Rough figures, taken from calculations and perturbed at random.

Within the approximate DFT-r2SCAN approximation, the segregation energy per defect for the Ru (112̄4) GB + O interstitial (site #2) takes the value about -1.24 eV.
At the approximate DFT-HSE06 level, the metastable transition level above valence band (-3/-4) for a pair made of an oxygen self-interstitial and an oxygen self-interstitial in beta-gallium oxide (remark: O_i–O_i(-4) may not be converged) is about 3.8 eV.
Turning to the ML MoS₂/NbC (100) interface, the approximate r²SCAN+rVV10 unrelaxed work of separation amounts to 0.45 J/m².
The approximate DFT-r2SCAN functional places the partition energy (inside GaP less inside Si) for an interstitial Li atom at the GaP-on-Si(001) interface (at a coverage of 1.69 × 10¹⁴ atoms cm⁻²) at 0.28 eV.
Modelling 1L-PtSeTe/1L-PtSe₂ (remark: this method failed a lab check: barrier for holes) with approximate r²SCAN+rVV10 with HSE06 band edges, one finds that the hole barrier from the lower sheet into the upper is -0.38 eV.
We report the approximate DFT-HSE06 energy relative to the main interface site (in place of Ge, in the interior of Ge) for substitutional N on Ge or Si sites at the Ge/Si₀.₂₅Ge₀.₇₅(001) interface (at a coverage of 1.59 × 10¹⁴ atoms cm⁻²) (remark: another sort of site lies lower; the alloy is an ordered stand-in) as about 0.2 eV.
Note that the approximate r²SCAN+rVV10 with HSE06 band edges valence offset (film less substrate) for the pyrochlore-type La₂Zr₂O₇ (110)/cubic Bi₂Sn₂O₇ (110) heterojunction is -0.60 eV.
Within approximate PBE0, the binding energy (positive if they attract) (Na_Mg(-1) + v_Mg(+1) → Na_Mg–v_Mg(0)) for a pair made of magnesium-site sodium and a magnesium-site vacancy in rock-salt magnesium oxide comes to about 0.78 eV.
The solute-vacancy binding energy (positive if they attract) obtained with approximate DFT-r2SCAN for V_Mo-mediated Au_Mo diffusion in Mo (molybdenum) (Im3̄m, bcc) is 0.7 eV.
Modelling Bi in place of Ge or Si at the interface of Si0.5Ge0.5 on Si(111) (1.95×10¹⁴ per cm²) (remark: the alloy is an ordered stand-in) with approximate DFT-HSE06, one finds that the segregation energy (from the interior of Si) is 0.04 eV.
If you need the partition energy (inside AlN less inside GaN) for magnesium substituted for aluminum or gallium at the interface between AlN and the GaN(0001) substrate (at a coverage of 2.85 × 10¹⁴ atoms cm⁻²), approximate DFT-HSE06 gives 0.19 eV.
The entry for Au migration by the vacancy mechanism in NiSi (Pnma, orthorhombic, on Ni's site, paired with a vacancy of Ni) records the approximate DFT-r2SCAN top of the highest hop in which the guest moves as about 1.5 eV.
The hole barrier from the first layer into the second for β-In0.25Ga1.75O3/β-AlIn0.5Ga0.5O3 on β-Ga2O3(010) (remark: this method failed a lab check: barrier for holes), according to approximate dielectric-dependent hybrid with spin–orbit coupling, is -0.02 eV.
Checked the approximate r²SCAN+rVV10 work of separation for hexagonal GaN (0001)A on hexagonal InGaO₃ (0001) and got about 2.78 J/m².
In approximate DFT-r2SCAN, the migration barrier (in all three dimensions) associated with V_Ga-mediated Be_Ga diffusion in GaAs (gallium arsenide) (F4̄3m, zinc-blende, q = -4) (remark: The guest and the vacancy have formal charges of one sign, so they may repel, and be kept together only by the definition) is 1.83 eV.
Approximate DFT-r2SCAN transition level above valence band (+1/0) for Al on Y's site next to Al on Y's site in cubic Y2O3 (Ia-3): about 0.62 eV.
